Learned estimates of DFT results for materials that may not exist:

With ML-r²SCAN, we obtain for SrSm3Lu3Al2O13 [Cm] (at 300 K) a median lifetime (heat carriers) of 8.9 ps.

Calculations on CeCu₂Se₂SiTe₂ [C2] (at 300 K) with ML-r²SCAN+rVV10 yield a median lifetime (heat carriers) of 16.4 ps.

Calculations on MnO₈RuTi₂ [Cmmm] (at 300 K) with ML-r²SCAN+U yield a median lifetime (heat carriers) of 6.3 ps.

Calculations on CaSm2MnO6 [R3] (at 300 K) with ML-r²SCAN+U yield a median lifetime (heat carriers) of 12.8 ps.

Calculations on InOBr (indium oxybromide) [P4/nmm] (at 300 K) with ML-r²SCAN+rVV10 yield a median lifetime (heat carriers) of 7.5 ps.

With ML-r²SCAN, we obtain for Al3VO6 [Pna21] (at 300 K) a median lifetime (heat carriers) of 7.3 ps.

Calculations on CdRh2O4 [Fd-3m] (at 300 K) with ML-r²SCAN yield a median lifetime (heat carriers) of 31.7 ps.

Calculations on GaLa₃S₇Zn [P6₃] (at 300 K) with ML-r²SCAN yield a median lifetime (heat carriers) of 14.6 ps.

Calculations on As₄SiSrY₂ [Pmn2₁] (at 300 K) with ML-r²SCAN yield a median lifetime (heat carriers) of 12.1 ps.

Calculations on AcIS [Cm] (at 300 K) with ML-r²SCAN+rVV10 yield a median lifetime (heat carriers) of 9.8 ps.

Calculations on CrNpO₃ [P-3] (at 300 K) with ML-r²SCAN+U yield a median lifetime (heat carriers) of 25.0 ps.

With ML-r²SCAN, we obtain for Cd₃F₁₂Rb₄Sr [Im-3m] (at 300 K) a median lifetime (heat carriers) of 1.39 ps.

Calculations on Mg₃MoN₄ [P6₃mc] (at 300 K) with ML-r²SCAN yield a median lifetime (heat carriers) of 30.8 ps.

Calculations on O₃SZn [Pbca] (at 300 K) with ML-r²SCAN yield a median lifetime (heat carriers) of 5.8 ps.

With ML-r²SCAN+rVV10, we obtain for BiAsF2 [C2/m] (at 300 K) a median lifetime (heat carriers) of 4.6 ps.

Calculations on RbEu2F7 [Cmmm] (at 300 K) with ML-r²SCAN yield a median lifetime (heat carriers) of 2.80 ps.

With ML-r²SCAN, we obtain for CaCu₂O₃ [C2/c] (at 300 K) a median lifetime (heat carriers) of 5.6 ps.

Calculations on CaLa₂O₆Ru [R3] (at 300 K) with ML-r²SCAN yield a median lifetime (heat carriers) of 9.6 ps.

With ML-r²SCAN, we obtain for Ge₂O₁₃Ta₃Y₃ [P2/c] (at 300 K) a median lifetime (heat carriers) of 12.4 ps.

Calculations on Gd₂MoO₆ [I4₁/acd] (at 300 K) with ML-r²SCAN yield a median lifetime (heat carriers) of 2.12 ps.

Calculations on BaAgMgF6 [C2/m] (at 300 K) with ML-r²SCAN yield a median lifetime (heat carriers) of 4.2 ps.

Calculations on GeO (germanium monoxide) [P2₁2₁2₁] (at 300 K) with ML-r²SCAN yield a median lifetime (heat carriers) of 8.8 ps.

With ML-r²SCAN+rVV10, we obtain for As₆SnSr₅Zn₂ [R3m] (at 300 K) a median lifetime (heat carriers) of 9.5 ps.

Calculations on Na₂Se₃Sn [Cc] (at 300 K) with ML-r²SCAN yield a median lifetime (heat carriers) of 7.0 ps.